| crystal | space group | case | functional | surface energy [J/m²] |
|---|---|---|---|---|
| RbTh2TeSe2 | P-3m1 | (01-12) surface | ML-r2SCAN | 0.43 |